Machine-learning estimates for materials that may not exist (not calculations).

A (110)-oriented surface of V2PO3F [C2/c, no. 15] (from the bulk band edges) was studied in ML-DFT-HSE06, where its ionization potential equals 5.26 eV.
Within ML-DFT-r2SCAN, AlTa2Hf4C5 [P-62m, no. 189] is found to have a ρ(300 K) of 34.5 μΩ-cm.